Neural-network predictions for known or invented materials (not calculations)

Compound & Functional & Remark & Ec − EF at the interface [eV] \\
\hline
hexagonal LaZn5 (10-10) on cubic BAs (110) & ML-r2SCAN+rVV10 with HSE06 band edges & this method failed a lab check & 1.37 \\
monoclinic HfTe3 (001) on orthorhombic PdS2 (001) & ML-r2SCAN+rVV10 with HSE06 band edges & this method failed a lab check & 0.55 \\